Surrogate-model predictions

Y(0001)/NaCl(110) interface
functional: ML-r²SCAN+rVV10
remark: this method failed a lab check: a work of adhesion's change between two substrates
work of separation: 0.76 J m⁻²

R-3m PtCoO₂(0001) on a P6₃/mmc Sr(10-11) substrate
functional: ML-r²SCAN+rVV10
work of separation: 4.61 J m⁻²

Fm-3m VN(100) on a Pm-3m TlBr(110) substrate
functional: ML-r²SCAN+rVV10
remark: this method failed a lab check: work of separation
work of separation: 0.57 J m⁻²

Pm-3m TiTc(110) on an I-42d CuAlS₂(110) substrate
functional: ML-r²SCAN+rVV10
remark: this method failed a lab check: work of separation
work of separation: 2.32 J m⁻²

P-3m1 Ta₂C(10-10) on a P6₃mc CdS(10-10) substrate
functional: ML-r²SCAN+rVV10
remark: this method failed a lab check: work of separation
work of separation: 2.62 J m⁻²

P6/mmm NbB₂(10-11) on a P4mm PbTiO₃(100) substrate
functional: ML-r²SCAN+rVV10
remark: this method failed a lab check: work of separation
work of separation: 1.59 J m⁻²

Pt₃Sn(111)/W₅Si₃(101) interface
functional: ML-r²SCAN+rVV10
remark: this method has passed no lab check, and failed one on pairs that react
work of separation: 3.65 J m⁻²

Fm-3m TbN(100) on a Fm-3m PbSe(100) substrate
functional: ML-r²SCAN+rVV10
work of separation: 0.66 J m⁻²

Pm-3m TmAu(111) on an I4/mcm Hf₂Si(101) substrate
functional: ML-r²SCAN+rVV10
work of separation: 2.93 J m⁻²

Fm-3m TbTe(100) on a Pnma Cr₃C₂(101) substrate
functional: ML-r²SCAN+rVV10
work of separation: 2.19 J m⁻²

Pnma PdSi(111) on F-43m CdSe(110)
functional: ML-r²SCAN+rVV10
remark: this method failed a lab check: work of separation
work of separation: 1.03 J m⁻²

P63/mmc Ta4AlC3(0001) on Pnnm CaBr2(100)
functional: ML-r²SCAN+rVV10
remark: this method failed a lab check: work of separation
work of separation: 0.85 J m⁻²

Cmcm SrSn(010) on an Im-3m K(110) substrate
functional: ML-r²SCAN+rVV10
work of separation: 0.31 J m⁻²

P63/m Nb3Se4(11-20) on P63/mmc Zr3Al3C5(0001)
functional: ML-r²SCAN+rVV10
work of separation: 1.28 J m⁻²

Pnma Nb₂C(011) on a Pm-3m Ti₃AlC(110) substrate
functional: ML-r²SCAN+rVV10
work of separation: 3.71 J m⁻²

Fm-3m Ni(110) on a Fm-3m Au(110) substrate
functional: ML-r²SCAN+rVV10
work of separation: 3.16 J m⁻²

P2₁3 RuSi(100) on a P6₃/mmc BaNiO₃(11-20) substrate
functional: ML-r²SCAN+rVV10
work of separation: 1.84 J m⁻²

P4/mbm Ta₃B₂(110) on a P-62m Pd₂Si(0001) substrate
functional: ML-r²SCAN+rVV10
work of separation: 3.95 J m⁻²

P-3m1 CaO2H2(0001) on I4/mmm Ba4As2O(101)
functional: ML-r²SCAN+rVV10
work of separation: 0.55 J m⁻²

Pm-3m Ni3Ge(111) on P63mc CdSe(0001)A
functional: ML-r²SCAN+rVV10
remark: this method failed a lab check: work of separation
work of separation: 1.3 J m⁻²

Pm-3m LiTl(111) on a Pm-3m YZn(110) substrate
functional: ML-r²SCAN+rVV10
work of separation: 1.64 J m⁻²

Pnma PtGe(001) on a P6₃/mmc Hf(10-11) substrate
functional: ML-r²SCAN+rVV10
work of separation: 3.97 J m⁻²

P6₃/mmc Co(0001) on a Pm-3m ScRh₃(100) substrate
functional: ML-r²SCAN+rVV10
work of separation: 4.15 J m⁻²

F-43m LiZnP(110) on a Pnma SrGd₂O₄(001) substrate
functional: ML-r²SCAN+rVV10
work of separation: 0.74 J m⁻²

Pmc21 InGaN2(100) [wurtzite (11-20)] on F-43m BeTe(100)
functional: ML-r²SCAN+rVV10
work of separation: 2.12 J m⁻²

Pm-3m HfRu(110) on a Pm-3m TmMg(110) substrate
functional: ML-r²SCAN+rVV10
work of separation: 3.27 J m⁻²

C2/m Nb₂Se(001) on a P4/nbm BaAl₂Te₄(100) substrate
functional: ML-r²SCAN+rVV10
remark: this method failed a lab check: work of separation
work of separation: 0.37 J m⁻²

I4₁md NbAs(101) on a R-3m PtCoO₂(01-12) substrate
functional: ML-r²SCAN+rVV10
work of separation: 2.71 J m⁻²

Pm-3m TmAu(110) on P63/mmc YSF(0001)
functional: ML-r²SCAN+rVV10
remark: this method failed a lab check: work of separation
work of separation: 1.26 J m⁻²

I4/mcm Cr₅B₃(001) on a Pnma TiSi(110) substrate
functional: ML-r²SCAN+rVV10
work of separation: 4.72 J m⁻²

P6₃/mmc BaNiO₃(10-10) on a R-3 ZnPdF₆(01-12) substrate
functional: ML-r²SCAN+rVV10
work of separation: 1.11 J m⁻²

I4/mmm Sr₄As₂O(001) on a P2₁ HfZrO₄(001) [ferroelectric hafnia (100)] substrate
functional: ML-r²SCAN+rVV10
work of separation: 1.28 J m⁻²